Machine-learning estimates, not calculations

Formula, Space group, System, Functional, Migration barrier [eV]
cubic C, "Fd3̄m, no. 227", "vacancy-assisted diffusion of substitutional calcium on carbon sites, diamond-cubic, net charge -4", estimated r2SCAN, 7.52